Estimates for ideal, clean interfaces

ML-predicted r2SCAN+rVV10 predicts that tetragonal Hf3Si2(110) on orthorhombic Ba2ZnAs2(110) (remark: this method failed a lab check: work of separation) has an ideal work of separation (W_sep) of 1.37 J/m2.
ML-predicted r2SCAN+rVV10 gives TaN(10-10) [P-6m2] on orthorhombic GaO2H(100) (remark: this method failed a lab check: work of separation) an ideal work of separation (W_sep) of 1.01 J/m2.
ML-predicted r2SCAN+rVV10 predicts that P-3m1 Zr5Te6(11-20) on R-3m RbLuSe2(0001) (remark: this method failed a lab check: work of separation) has an ideal work of separation (W_sep) of 0.31 J/m2.
ML-predicted r2SCAN+rVV10 gives rock-salt LaBi(100) on orthorhombic AlTaO4(010) (remark: this method failed a lab check: work of separation) an ideal work of separation (W_sep) of 1.59 J/m2.
ML-predicted r2SCAN+rVV10 gives trigonal Ta2C(0001) on cubic SiGe(110) (remark: this method failed a lab check: work of separation) an ideal work of separation (W_sep) of 4.02 J/m2.
ML-predicted r2SCAN+rVV10 gives hexagonal LaCu2(0001) on orthorhombic ScAlN2(100) [wurtzite (11-20)] (remark: this method failed a lab check: work of separation) an ideal work of separation (W_sep) of 1.85 J/m2.
ML-predicted r2SCAN+rVV10 gives Pm-3m NdZn(100) on P4/mbm YB4(001) an ideal work of separation (W_sep) of 3.96 J/m2.
ML-predicted r2SCAN+rVV10 gives orthorhombic Ir2Si(010) on HfO2(010) [Pbca] (remark: this method failed a lab check: work of separation) an ideal work of separation (W_sep) of 1.87 J/m2.